{"formula": "C8H8AgF3N4O3Se", "sg": "#2", "xc": "ML-r²SCAN+rVV10", "energy distance from the lowest conduction band to the next [eV]": 0.10}